YWN3 (space group Pna21), neutral N vacancy, N-rich by ML-DFT-r2SCAN => formation energy E_f 2.1 eV
YRhSn (space group Pnma) by ML-DFT-r2SCAN => intraband plasma frequency 3.3 eV